Machine-learning estimates, not calculations

compound	method	remark	result
tetragonal Nb3Si2 (110)/orthorhombic LaScO3 (100) interface	ML-r2SCAN+rVV10	this method failed a lab check: work of separation	interface separation energy 2.08 J/m^2
tetragonal Zr3GeO8 (001)/tetragonal K2PdCl4 (001) interface	ML-r2SCAN+rVV10	-	interface separation energy 0.25 J/m^2
B1 MgO (100)/hexagonal CaP (10-10) interface	ML-r2SCAN+rVV10	-	interface separation energy 0.84 J/m^2
P-6m2 NbN(10-10) on I4/mcm Zr2Ni(211)	ML-r2SCAN+rVV10	-	interface separation energy 4.08 J/m^2
hexagonal Re (10-11)/tetragonal Ni3P (110) interface	ML-r2SCAN+rVV10	-	interface separation energy 3.99 J/m^2
delafossite PtCoO2 (0001)/orthorhombic ZnAs (001) interface	ML-r2SCAN+rVV10	this method failed a lab check: work of separation	interface separation energy 3.63 J/m^2
L12 ThRh3 (110)/cubic Mg2Sn (111) interface	ML-r2SCAN+rVV10	this method failed a lab check: work of separation	interface separation energy 2.97 J/m^2
3C-Ag (110)/cubic PbTe (110) interface	ML-r2SCAN+rVV10	this method failed a lab check: work of separation	interface separation energy 1 J/m^2
cubic CoAl (111)/rhombohedral CuAlO2 (01-12) interface	ML-r2SCAN+rVV10	this method failed a lab check: work of separation	interface separation energy 1.64 J/m^2
C2/m Ni3Sn4(20-1) on Pnma MoO3(100)	ML-r2SCAN+rVV10	this method failed a lab check: work of separation	interface separation energy 0.8 J/m^2
Au (111) deposited on rock salt-type VC (110)	ML-r2SCAN+rVV10	this method has passed no lab check, and failed one on pairs that react	work of interfacial separation per unit area 2.66 J/m^2
cubic ZrN (100)/TiSi2 (001) (Cmcm) interface	ML-r2SCAN+rVV10	-	interface separation energy 1.96 J/m^2
I4/mcm Mo5Si3(100) on P6/mmm MgB2(10-10)	ML-r2SCAN+rVV10	-	interface separation energy 5.01 J/m^2
Cmcm ScSi(111) on C2/m Ta2Te3(20-1)	ML-r2SCAN+rVV10	-	interface separation energy 0.78 J/m^2
P4/mmm MnPt(101) on R-3c Ti2O3(11-20)	ML-r2SCAN+rVV10	-	interface separation energy 2.33 J/m^2
orthorhombic YSi (001)/hexagonal SrIn2P2 (0001) interface	ML-r2SCAN+rVV10	this method failed a lab check: work of separation	interface separation energy 1.71 J/m^2
orthorhombic ZnSb (001)/trigonal CaMg2As2 (0001) interface	ML-r2SCAN+rVV10	-	interface separation energy 0.56 J/m^2
P-31m Ta2N(0001) on P42/mnm FeGa3(111)	ML-r2SCAN+rVV10	this method failed a lab check: work of separation	interface separation energy 4.02 J/m^2
MAX-phase Ti2GaN (0001)/orthorhombic Ba5Sb4 (201) interface	ML-r2SCAN+rVV10	this method failed a lab check: work of separation	interface separation energy 2.04 J/m^2
hexagonal ScB2 (11-20)/B2 NdCd (100) interface	ML-r2SCAN+rVV10	-	interface separation energy 3 J/m^2
P42/mnm ZnSb2O6(100) on F-43m LiZnN(110)	ML-r2SCAN+rVV10	-	interface separation energy 1.33 J/m^2
tetragonal MoSi2 (110)/monoclinic Co2Al9 (101) interface	ML-r2SCAN+rVV10	-	interface separation energy 3.16 J/m^2
hexagonal MnAs (10-11)/rhombohedral MoS2 (0001) interface	ML-r2SCAN+rVV10	this method failed a lab check: work of separation	interface separation energy 0.55 J/m^2
orthorhombic SrN6 (001)/hexagonal YCuO2 (11-22) interface	ML-r2SCAN+rVV10	-	interface separation energy 0.92 J/m^2
hexagonal LaGa2 (0001)/enargite-type Cu3PSe4 (010) interface	ML-r2SCAN+rVV10	this method failed a lab check: work of separation	interface separation energy 2.74 J/m^2
orthorhombic LaAsTe (001)/orthorhombic SrN6 (011) interface	ML-r2SCAN+rVV10	-	interface separation energy 0.44 J/m^2
Cu3Au-type VIr3 (110)/A15 Nb3Au (110) interface	ML-r2SCAN+rVV10	-	interface separation energy 6.38 J/m^2
cubic Nb3Sn (110)/cubic BaF2 (110) interface	ML-r2SCAN+rVV10	this method failed a lab check: work of separation	interface separation energy 1.23 J/m^2
hexagonal WC (10-10)/rhombohedral Y2C (10-14) interface	ML-r2SCAN+rVV10	-	interface separation energy 3.19 J/m^2
I4/mmm Pa(110) on Fm-3m Cs2PtCl6(111)	ML-r2SCAN+rVV10	this method failed a lab check: work of separation	interface separation energy 1.68 J/m^2
AlB2-type YbSi2 (10-11)/orthorhombic BiTi8O7 (010) interface	ML-r2SCAN+rVV10	-	interface separation energy 1.54 J/m^2
Ag (111) deposited on Zr-ended orthorhombic perovskite-type SrZrO3 (010)	ML-r2SCAN+rVV10	this method failed a lab check: a work of adhesion's change between two substrates	work of interfacial separation per unit area 0.89 J/m^2